# Properties predicted by machine learning for materials that may not exist (not calculations)

| Crystal | Space group | System | Method | Result |
|---|---|---|---|---|
| Al6Mn6Y | Immm, No. 71 | - | ML-DFT-r2SCAN | imaginary part of the interband dielectric function at 2 eV 20 |
| Mg2Si5N8 | Cc, No. 9 | (11-1)-oriented surface, from the bulk band edges | ML-DFT-HSE06 | electron affinity 1.5 eV |
| AlZr3Sc3Sb2 | P-62m, No. 189 | - | ML-DFT-r2SCAN | imaginary dielectric function ε2(633 nm) 18 |
| AlV2Sb3 | P-4m2, No. 115 | - | ML-DFT-r2SCAN | C66 109 GPa |